Estimates, from a fitted model

Columns: ML-estimated refractive index; ML-estimated Debye θ [K]
Nd₂Sm₂Mn₂Cr₂O₁₁: 2.21 449
MnCoH₂O₂F₃: 1.71 383
K₆Ba₄Hf₆O₁₉: 1.90 360
Pnma LiHgBr3(H2O)2: 1.78 155
Si₂P₂O: 2.58 448
Ba₃Cu₃O₁₆Si₅: 1.72 379
BaFeTi₂O₆: 2.34 458
Na₆Se₂ClO₈F: 1.48 328